# Surrogate-model predictions for materials that may not exist (not calculations)

When HfMgGa$_{2}$ (I-43m, no. 217) is calculated with ML-DFT (r2SCAN), the lowest bare plasma energy over all polarisations is 5.05 eV.

We ran ML-r2SCAN + SOC on TlYSnBr6 (P-31c) and found that its conduction-band spin splitting is 0.0 meV.